Estimated by a model fitted to DFT

At the estimated DFT-HSE06 level, a complex of a vacancy on the N sublattice and a P dopant on a Ga site in hexagonal gallium(III) nitride (remark: shallow levels aren't counted) shows a transition level above valence band (+1/0) of 2.97 eV.
According to surrogate DFT-HSE06, a complex of a Li interstitial defect and a S dopant on a C site in 4H-carborundum (remark: shallow levels aren't counted) has a transition level above valence band (+3/+1) of 1.7 eV.